Machine-learning estimates, not calculations

o-HfO2 (space group Pca21), Na substitutional on Hf adjacent to a Zr substitutional on Hf (NaHf–ZrHf); ML-estimated HSE06; binding energy (positive if they attract) (Na_Hf(-3) + Zr_Hf(0) → Na_Hf–Zr_Hf(-3)) 0.07 eV